Calculated results with some random noise added

formula, space group, system, theory, result
α-Al2O3, -, vacancy of O next to a vacancy of O, approximate HSE06, binding energy (attraction positive) for v_O(0) + v_O(+1) → v_O–v_O(+1) 0.83 eV
wurtzite AlN, -, Ga-on-Al substitution next to S substituting for N, approximate HSE06, charge-neutral pair binding energy 0.5 eV
germanium, -, vacancy of Ge next to interstitial O, approximate HSE06, stabilization energy of the pair in v_Ge(-2) + O_i(0) → v_Ge–O_i(-2) 1.3 eV
alpha-quartz SiO2, P3221, nearest-neighbor pair of interstitial H and a Zr atom occupying a Si site, approximate HSE06, binding energy (positive if they attract) (between neutral defects) -0.13 eV